Learned estimates of DFT results (not simulated directly)

We ran ML-r2SCAN+rVV10 with HSE06 band edges on Pt(001) on C(110) (diamond structure) and found that its electron barrier is 3.99 eV.
We ran ML-r2SCAN+rVV10 with HSE06 band edges on the Pb-terminated tetragonal perovskite-type PbTiO₃(100)–TiN(001) interface and found that its electron barrier is 0.48 eV.
We ran ML-r2SCAN+rVV10 with HSE06 band edges on the antifluorite-type Na₂O(111)–Sn(100) interface and found that its electron barrier is 2.13 eV.
When the Ca-terminated orthorhombic perovskite-type CaTiO₃(010)–TiN(001) interface is calculated with ML-r2SCAN+rVV10 with HSE06 band edges, the electron barrier is 0.22 eV.
We ran ML-r2SCAN+rVV10 with HSE06 band edges on the orthorhombic perovskite-type NaTaO₃(010)–Ni(111) interface and found that its electron barrier is 0.51 eV.
When the β-YF3-type YF₃(001)–La(001) interface is calculated with ML-r2SCAN+rVV10 with HSE06 band edges, the electron barrier is 2.56 eV.
When Tl(0001) on HfO2(100) (polar orthorhombic hafnia structure) is calculated with ML-r2SCAN+rVV10 with HSE06 band edges, the electron barrier is 1.46 eV.
We ran ML-r2SCAN+rVV10 with HSE06 band edges on Pt(111) on WO3(010) (monoclinic tungsten trioxide structure) and found that its electron barrier is 0.17 eV.
We ran ML-r2SCAN+rVV10 with HSE06 band edges on the B-type pentoxide-type Ta₂O₅(110)–Co(0001) interface and found that its electron barrier is 1.75 eV.
When the fluorite-type CdF₂(111)–Pd(001) interface is calculated with ML-r2SCAN+rVV10 with HSE06 band edges, the electron barrier is 0.91 eV.
We ran ML-r2SCAN+rVV10 with HSE06 band edges on the Zr-terminated orthorhombic perovskite-type SrZrO₃(101)–Cd(0001) interface and found that its electron barrier is 1.85 eV.
When the B-type pentoxide-type Ta₂O₅(110)–Ti(0001) interface is calculated with ML-r2SCAN+rVV10 with HSE06 band edges, the electron barrier is 0.58 eV.
When the zircon-type ZrSiO₄(100)–Ti(0001) interface is calculated with ML-r2SCAN+rVV10 with HSE06 band edges, the electron barrier is 1.63 eV.
We ran ML-r2SCAN+rVV10 with HSE06 band edges on Pb(001) on Ca-ended CaZrO3(010) (orthorhombic perovskite structure) and found that its electron barrier is 2.24 eV.
We ran ML-r2SCAN+rVV10 with HSE06 band edges on Rh(001) on SnO2-ended BaSnO3(001) (cubic perovskite structure) and found that its electron barrier is 0.33 eV.
When AgMg(110) on Ca-ended CaTiO3(010) (orthorhombic perovskite structure) is calculated with ML-r2SCAN+rVV10 with HSE06 band edges, the electron barrier is 0.54 eV.